Estimates, from a fitted model

For each compound: ML-estimated forbidden gap [electronvolts]; ML-estimated modulus of compression [GPa]; ML-estimated temperature of fusion [kelvins]; ML-estimated heat of formation [eV/atom]
Rb4Be6Zn3GeTe13 is 1.61 27 1100 -0.65
CoGe0.09Si2.91P3 is 1.41 120 1400 -0.39
Nb₂AgPSe₁₀ is 1.29 27 960 -0.49
Cl₂O₉Pb₂Se₄ is 4.10 34 790 -1.01
Na₃HgSbS₄ is 2.41 26 870 -0.83
Ti₀.₈₅Sn₀.₁₅O₂ is 3.14 210 1800 -3.05
Cu₀.₂WPb₁.₈O₅ (No. 12) is 2.62 51 1200 -1.73
La₄NiSb₂S₁₀ (No. 57) is 1.29 59 1400 -1.59
GeCu2TeO2 is 0.98 67 980 -0.81
Cu₀.₃₂Na₁.₉₄Li₀.₀₆Se₃ is 1.41 23 700 -0.79
RbNa₃SrBF is 1.42 18 830 -0.83
Bi₀.₉Dy₀.₁VO₄ is 2.66 80 1200 -2.06
Na₂Al₂Sb₂O₇ is 4.04 52 1200 -2.38
Cs2Tl2GeSe4 is 1.97 15 890 -0.79
Ho₃InS₆ is 2.15 78 1700 -1.94
Mn₂NiOsO₆ is 0.90 170 1500 -1.56
As2Se3O11 is 4.70 37 800 -1.09
AgIn₀.₈₅Ga₀.₁₅S₂ (No. 122) is 2.00 54 1200 -0.54
CeSbS2O is 0.97 68 1400 -1.90
Ca2SbGaAs2Hg is 0.61 50 1200 -0.74
Rb5AsTa4S12 is 1.48 30 1200 -1.26
K₂Se₀.₉₇S₀.₀₃O₄ (No. 62) is 5.28 27 960 -1.66
RbAg₂SbS₃ is 2.14 22 790 -0.52
Nd₁.₈Eu₁.₂SCl₃O₆ is 2.79 78 1400 -2.92
SrZrSi₃O₉ is 6.59 120 1900 -3.36
LiNb0.81Ta0.19O3 is 3.87 120 1500 -2.81
Li₀.₈Na₀.₂IO₃ is 4.35 34 700 -1.04
RbPr₉(Cd₂Se₉)₂ is 1.91 54 1600 -1.75
Pr2SnS0.02Se4.98 is 0.84 67 1600 -1.52
Ba₂YbVO₆ is 3.46 110 2200 -3.34
Na₂AlCuF₇ is 4.34 56 1100 -3.05
Bi₂Te₁.₅₅Se₁.₄₅ is 0.22 41 910 -0.22